Predictions of a model fitted to DFT for known or invented materials.

(11-26)-oriented rhombohedral boron subnitride B₁₃N₂ surface by ML-r2SCAN meta-GGA -> surface energy σ 2.53 J/m^2
(100)-oriented La3 Mn2 surface (Imm2, orthorhombic) by ML-r2SCAN meta-GGA -> surface energy σ 0.80 J/m^2